Machine-learning estimates for materials that may not exist:

Task: estimate the ML-r²SCAN+rVV10 result for a-(La2O3)0.18(ZrO2)0.333(SrO)0.333(Ta2O5)0.153 (remark: a learned potential made the glass).
Answer: Young's modulus 84 GPa

Q: What does ML-r²SCAN+rVV10 give for amorphous Ti65Bi25Pb10 oxide (remark: a learned potential made the glass)?
A: The Young's modulus is 84 GPa.

Task: estimate the ML-r²SCAN+rVV10 result for amorphous Si₀.₅₄Ba₀.₂₄Li₀.₂₂O₁.₄₃ (remark: a learned potential made the glass).
Answer: Young's modulus 57 GPa

Task: estimate the ML-r²SCAN+rVV10 result for amorphous Zn65W19In16 oxide (remark: a learned potential made the glass).
Answer: Young's modulus 79 GPa

Task: estimate the ML-r²SCAN+rVV10 result for amorphous Si₀.₉₁Sr₀.₀₉OxNy (N/(N+O) = 0.24) (remark: a learned potential made the glass).
Answer: Young's modulus 96 GPa

Q: What does ML-r²SCAN+rVV10 give for amorphous Ba₀.₆₇Zr₀.₃₃O₁.₃₃ (remark: a learned potential made the glass)?
A: The Young's modulus is 52 GPa.

Task: estimate the ML-r²SCAN+rVV10 result for amorphous Zr₀.₅₁Al₀.₄Hf₀.₀₉O₁.₈ (remark: a learned potential made the glass).
Answer: Young's modulus 146 GPa

Q: What does ML-r²SCAN+rVV10 give for amorphous Ta₀.₅₅Zr₀.₄₅O₂.₂₇₅ (remark: a learned potential made the glass)?
A: The Young's modulus is 111 GPa.

Q: What does ML-r²SCAN+rVV10 give for amorphous C61Si24N15 at 2.118 g/cm³ (remark: a learned potential made the glass)?
A: The Young's modulus is 162 GPa.

Q: What does ML-r²SCAN+rVV10 give for amorphous As₁₈Ge₃₇S₃₆Sb₉ (remark: a learned potential made the glass)?
A: The Young's modulus is 36 GPa.

Q: What does ML-r²SCAN+rVV10 give for amorphous La₀.₃₈Al₀.₃₂Nb₀.₃O₁.₈ (remark: a learned potential made the glass)?
A: The Young's modulus is 90 GPa.

Task: estimate the ML-r²SCAN+rVV10 result for amorphous Al₀.₈₁Zr₀.₁₉O₁.₅₉₅ (remark: a learned potential made the glass).
Answer: Young's modulus 154 GPa